# Surrogate-model predictions for materials that may not exist

Calculations on BaHgPdF6 (space group C2) with ML-r²SCAN yield a distance to the next conduction band of 0.95 eV.

Calculations on Rb3NaTe2 (space group P-4m2) with ML-r2SCAN+rVV10 yield a distance to the next conduction band of 1.05 eV.

With ML-r²SCAN, we obtain for Li2ZrZnPb3Se7 (space group Imma) a distance to the next conduction band of 0.24 eV.

Calculations on MgB2H2F6 (space group Cmc21) with ML-r2SCAN+rVV10 yield a distance to the next conduction band of 0.76 eV.

With ML-r2SCAN+rVV10, we obtain for Tl2GdKCl6 (space group R3) a distance to the next conduction band of 0.04 eV.

With ML-r²SCAN, we obtain for HgZnS2 (space group Pna21) a distance to the next conduction band of 1.20 eV.

With ML-r2SCAN+rVV10, we obtain for Fr3Ag2YCl8 (space group P-3m1) a distance to the next conduction band of 0.64 eV.

Calculations on Li2PO3F (space group P212121) with ML-r²SCAN yield a distance to the next conduction band of 1.12 eV.

Calculations on BiTeCl (space group Pnma) with ML-r2SCAN+rVV10 yield a distance to the next conduction band of 0.08 eV.

Calculations on Ga2IrRhSe2S2 (space group P2/c) with ML-r2SCAN+rVV10 yield a distance to the next conduction band of 0.15 eV.

With ML-r2SCAN+rVV10, we obtain for Rb3Mg2PaTe6 (space group C2/m) a distance to the next conduction band of 0.07 eV.

With ML-r2SCAN+rVV10, we obtain for Ge6H6O6U (space group Pnnm) a distance to the next conduction band of 0.00 eV.